According to ML-HSE06, Ge3 O8 Zn2 (#147) has a high-frequency dielectric constant of 3.58.

At the ML-r2SCAN level, the (100) surface of Ir4 Pd3 (#139) shows a work function Φ of 5.00 eV.

According to ML-r²SCAN+rVV10 with HSE06 band edges, P4/nmm ThOTe(001) with a Pnma TiSi(210) overlayer (remark: this method failed a lab check) has a barrier height Φ_Bn of -0.24 eV.

At the ML-r²SCAN+U level, the interchange of one Br atom and one Mn atom in Br1 Mn2 O3 (#62) (charge: 0) shows an energy required to interchange two atoms on nearby lattice sites of 4.47 eV.

According to ML-r2SCAN, the (001) surface of Zr2La3Cd (P4/mmm) has a work function Φ of 3.13 eV.

According to ML-r²SCAN+D3, amorphous Ge23Ga13Te64 (remark: a learned potential made the glass) has an estimated band gap E_g excluding band-tail states of 0.97 eV.

According to ML-HSE06, Cd2 Ga1 Se2 Ta1 Te2 (#12) has an estimated E_g of 0.24 eV.

At the ML-r²SCAN+rVV10 level, I-43d Bi4Ge3O12(110) on P6_3/mmc InGaO3(11-20) (remark: this method failed a lab check) shows an ideal work of separation of 1.27 J/m².

According to ML-r²SCAN+rVV10, Fd-3m Pd13Te3(100) on P2_1/c LaVO4(001) (remark: this method failed a lab check) has an ideal work of separation of 0.85 J/m².

At the ML-r²SCAN+rVV10 with HSE06 band edges level, the antifluorite-type Li2O(111)–Ni(111) interface shows a barrier height Φ_Bn of 5.03 eV.

According to ML-r2SCAN, amorphous Ge46As21Te33 (remark: a learned potential made the glass) has a static relative permittivity of 26.6.

According to ML-r²SCAN+rVV10, Ba2 Ce1 S5 Zn1 (#36) has a hole effective mass of 1.70 m0.

At the ML-HSE06 level, LaRhBeGeO6 (P21) shows an estimated E_g of 3.24 eV.

According to ML-r2SCAN, a-In0.7W0.16Sn0.14Ox (remark: a learned potential made the glass) has a static relative permittivity of 16.6.

According to ML-RPBE, the (11-28) surface of ThCuGe (P-6m2) has a RPBE-calculated sulfur adsorption energy ΔE_S* of -2.91 eV.

At the ML-r2SCAN level, YSc2Cu2Ga2 (R-3m) shows a ΔH_f of -0.51 eV atom⁻¹.

At the ML-r2SCAN level, Ag5 Cl6 Li1 (#187) shows a hole effective mass of 1.56 m0.

At the ML-r2SCAN level, the (001) surface of ordered Zn0.75Cd0.25O (#65) shows an ionisation energy of 4.99 eV.

According to ML-r²SCAN+rVV10, H9 N3 P10 S1 Se1 (#2) has a hole effective mass of 4.6 m0.

According to ML-r2SCAN, a dilute solid solution of silver in Ir (#139) has a solution enthalpy referenced to the pure solute element of 1.74 eV.

At the ML-r²SCAN+rVV10 level, SrCo3P2 (C2/m) shows a plasma frequency of 2.20 eV.

At the ML-r2SCAN level, Ba4Al5In8Cu3 (P-3m1) shows a resistivity ρ at 300 K of 42.0 uOhm cm.

According to ML-r2SCAN, Al1 In1 Si1 Te1 (#8) (temp. 300 K) has an isotopically pure κ_ph of 9.4 W/m-K.

At the ML-r2SCAN level, the (100) surface of Fe3 Ga1 Mn4 (#139) shows a work function Φ of 4.45 eV.